Estimated by a model fitted to DFT

Calculations on C on O's site next to W on Hf's site in monoclinic HfO2 with ML-estimated HSE06 yield a binding energy, neutral complex from neutral partners of 3.41 eV.